Formula  Space group  Case  Method  Surface energy [J/m²]
Ga2GeLa3O27Sr6Zr6  P1, #1  (110) slab  ML-r2SCAN  1.19
Ba7Bi2KSbTe3  P1, #1  (011) slab  ML-r2SCAN+rVV10  0.54
Au5Be6Ga7N24Si6  P1, #1  (100) slab  ML-r2SCAN  1.58
GeI8Na6  Fm-3m, #225  (100) slab  ML-r2SCAN+rVV10  0.22
As2CuO6  P2/c, #13  (100) slab  ML-r2SCAN+U+rVV10  0.81
Sb  R-3m  (01-12) surface  ML-r2SCAN  0.29
Bi2Sr  P21/m, #11  (101) slab  ML-r2SCAN+rVV10  0.56
Cs2F4O3W  P-1, #2  (10-1) slab  ML-r2SCAN  0.16
Ca4SiN  Cmcm  (010) surface  ML-PBEsol  0.60
AlO6SbSr2  P21/c, #14  (111) slab  ML-r2SCAN  1.52
triiron boride  Cmcm, #63  (001) slab  ML-r2SCAN  2.80
AgAlGaS4Tb  I-4, #82  (100) slab  ML-r2SCAN+rVV10  0.60